Compound & Symmetry & Functional & Estimated band gap [eV] \\
\hline
Pd4InGe & Pnma & ML-r²SCAN & 0.00 \\
Sr6NbAlNi23Sn6 & Pmma & ML-r²SCAN & 0.00 \\